compound  theory  remark  interfacial work of separation [J/m²]
P63/mmc PtSn(10-11) on P42/nmc HfO2(001)  ML-r2SCAN+rVV10  this method failed a lab check  0.91
TaN(101̄1) (P6̄2m)/NaLuS₂(101̄4) (R3̄m) interface, coincidence cell 2  ML-r2SCAN+rVV10  this method failed a lab check  1.13
Fe(110) (Im3̄m)/ZnS(110) (F4̄3m) interface  ML-r2SCAN+rVV10  this method failed a lab check  1.96
LaN(100) (Fm3̄m)/CaS(100) (Fm3̄m) interface, coincidence cell 2  ML-r2SCAN+rVV10  this method failed a lab check  0.59
FeSi(100) (P2₁3)/IrSb₃(110) (Im3̄) interface  ML-r2SCAN+rVV10  this method failed a lab check  2.48
Pnma SrSnO3(010) on P6/mmm LaCu2(10-11)  ML-r2SCAN+rVV10  this method failed a lab check  3.21
MgAg(110) (Pm3̄m)/SrH₂(100) (Pnma) interface  ML-r2SCAN+rVV10  this method failed a lab check  0.98
CaF₂(111) (Fm3̄m)/InSiTe₃(0001) (P3̄1m) interface  ML-r2SCAN+rVV10  this method failed a lab check  0.24
WB₂(0001) (P6₃/mmc)/InP(110) (F4̄3m) interface  ML-r2SCAN+rVV10  this method failed a lab check  3.02
Im-3m Cr(100) on Fm-3m Ni(110)  ML-r2SCAN+rVV10  this method failed a lab check  3.99
Fm-3m ScB12(100) on Fm-3m TaN(100)  ML-r2SCAN+rVV10  this method failed a lab check  3.30
MoS₂(0001) (R3m)/Ba₂ZnAs₂(010) (Ibam) interface  ML-r2SCAN+rVV10  this method failed a lab check  0.54
Cu(100) (Fm3̄m)/InI(010) (Cmcm) interface  ML-r2SCAN+rVV10  this method failed a lab check  0.91
TiTc(100) (Pm3̄m)/As₂Se₃(010) (P2₁/c) interface  ML-r2SCAN+rVV10  this method failed a lab check  3.64
Cu₃Al(001) (Pmmn)/AlGaN₂(100) (Pmc2₁) [wurtzite (11-20)] interface  ML-r2SCAN+rVV10  this method failed a lab check  2.02
PbZrO₃(100) (Pbam)/BeO(0001)A (P6₃mc) interface  ML-r2SCAN+rVV10  this method failed a lab check  1.24
Fm-3m Li2S(111) on R-3m SmSI(0001)  ML-r2SCAN+rVV10  this method failed a lab check  0.18
Fm-3m HfN(100) on P-4m2 Ga2AsP(100) [zincblende (110)]  ML-r2SCAN+rVV10  this method failed a lab check  1.66
Bi₂Te₃(0001) (R3̄m)/NaBr(110) (Fm3̄m) interface, coincidence cell 2  ML-r2SCAN+rVV10  this method failed a lab check  0.20
Bi₂Al₄O₉(100) (Pbam)/AlSb(110) (F4̄3m) interface  ML-r2SCAN+rVV10  this method failed a lab check  0.81
Pb(111) (Fm3̄m)/GaAs(100) (F4̄3m) interface, coincidence cell 4  ML-r2SCAN+rVV10  this method failed a lab check  0.96
ZrTe(101̄0) (P6̄m2)/AlN(112̄0) (P6₃mc) interface  ML-r2SCAN+rVV10  this method failed a lab check  0.43
CoF₂(100) (P4₂/mnm)/Ag₂MoO₄(110) (Fd3̄m) interface  ML-r2SCAN+rVV10  this method failed a lab check  0.89
BaI₂(100) (Pnma)/BAsO₄(100) (I4̄) interface  ML-r2SCAN+rVV10  this method failed a lab check  0.48
F-43m GaP(110) on P42/mnm MgF2(110)  ML-r2SCAN+rVV10  this method failed a lab check  0.43
Fm-3m KBr(100) on Fm-3m MgS(100), fit 2  ML-r2SCAN+rVV10  this method failed a lab check  0.24
NbIr₃(110) (Pm3̄m)/TiC(100) (Fm3̄m) interface, coincidence cell 2  ML-r2SCAN+rVV10  this method failed a lab check  3.82
CrO₂(110) (P4₂/mnm)/ZrSe₂(0001) (P3̄m1) interface  ML-r2SCAN+rVV10  this method failed a lab check  0.36
PrHg(100) (Pm3̄m)/LuRh₂(100) (Fd3̄m) interface, coincidence cell 4  ML-r2SCAN+rVV10  this method failed a lab check  3.33
CuInO₂(011̄2) (R3̄m)/VO₂(100) (I4₁/a) interface  ML-r2SCAN+rVV10  this method failed a lab check  0.97
P63mc GaN(10-10) on P63/mmc LiO(11-20)  ML-r2SCAN+rVV10  this method failed a lab check  1.69
ZrB₁₂(110) (Fm3̄m)/Y₃Al₅O₁₂(110) (Ia3̄d) interface  ML-r2SCAN+rVV10  this method failed a lab check  2.71